Q: What does ML-r2SCAN give for Bi$_{2}$MgO$_{6}$Pd (R3, #146)?
A: The electron effective mass m* is 0.8 m0.

Q: What does ML-r2SCAN+rVV10 give for a Pnma IrSi(101)/P$\bar{6}$2m SrP(10$\bar{1}$0) stack (remark: this method failed a lab check)?
A: The ideal work of separation (W$_{sep}$) is 2.1 J/m^2.

Task: estimate the ML-DD-r2SCANH with spin-orbit coupling result for BeGe$_{2}$MgP$_{4}$ (I$\bar{4}$, #82).
Answer: predicted band gap 1.9 eV

Task: estimate the ML-r2SCAN with HSE06 band edges result for the GaAs(001)/Ta$_{2}$Si interface (remark: this method failed a lab check).
Answer: φ$_{Bn}$ 0.6 eV

Task: estimate the ML-r2SCAN+rVV10 with HSE06 band edges result for Pnma SrCaGe(100) on top of I$\bar{4}$2d SiO$_{2}$(101).
Answer: valence band offset E$_{v}$(SrCaGe) − E$_{v}$(SiO$_{2}$) 5.7 eV

Task: estimate the ML-HSE06 result for the neutral point defect Vac$_{\mathrm{O}}$ in KNaO$_{7}$W$_{2}$ (R$\bar{3}$m, #166) (O-rich).
Answer: formation energy 4.6 eV

Task: estimate the ML-r2SCAN+rVV10 result for melt-quenched amorphous Ge$_{21}$Te$_{27}$S$_{52}$ (remark: a learned potential made the glass).
Answer: mass density 3.6 g/cm^3

Task: estimate the ML-r2SCAN and r2SCAN+rVV10 result for ordered Rb$_{2}$CdBr$_{3.5}$Cl$_{0.5}$ (P$\bar{1}$, #2).
Answer: ε(0) 6.2

Task: estimate the ML-r2SCAN result for LaAg2Mg5 (P422).
Answer: elastic shear modulus 20 GPa

Q: What does ML-r2SCAN give for C$_{6}$CaGe$_{4}$InV$_{12}$ (P$\bar{6}$, #174)?
A: The enthalpy of formation is -0.5 eV per atom.

Q: What does ML-r2SCAN give for a-Nb$_{47}$Fe$_{44}$Sc$_{9}$ (remark: a learned potential made the glass)?
A: The mass density is 7.6 g/cm^3.

Task: estimate the ML-r2SCAN result for In$_{4}$LaPd$_{16}$Sr$_{3}$ (Immm, #71).
Answer: elastic shear modulus 37 GPa